Learned estimates of DFT results for possibly hypothetical materials (not first-principles results)

We ran ML-r2SCAN+rVV10 on monolayer SnO on Ca2N and found that its unrelaxed work of separation is 1.30 J/m².